{"formula": "ordered Cd0.8Zn0.2S", "sg": "R3m, rhombohedral", "case": "Tb atom occupying a Zn lattice site (Tb_{Zn})", "xc": "ML-r2SCAN with HSE06 band edges", "remark": "further charges may be stable; 4f levels left out", "acceptor ionization energy (0/-) [eV]": 2.49}
{"formula": "ordered ZrSe0.5S1.5", "sg": "C2/m, monoclinic", "case": "Dy atom occupying a Zr lattice site (Dy_{Zr})", "xc": "ML-r2SCAN+rVV10 with HSE06 band edges", "remark": "further charges may be stable; 4f levels left out", "acceptor ionization energy (0/-) [eV]": 0.00}